# A fitted model's guesses for real and hypothetical materials (not simulated directly)

We ran ML-r²SCAN on the (20-1) monoclinic AlCo4Zr surface in C2/m and found that its surface energy per unit area is 2.18 J m-2.
When the (102) surface of Hf3Ta6Fe7Co4Si6 in P4/mmm is calculated with ML-r²SCAN, the surface energy per unit area is 2.81 J m-2.
When the (110) monoclinic Nb5S2Te2 surface in C2/m is calculated with ML-r²SCAN, the surface energy per unit area is 0.57 J m-2.
When the (001) monoclinic N5Sc3Ti3 surface in Cm is calculated with ML-r²SCAN, the surface energy per unit area is 2.13 J m-2.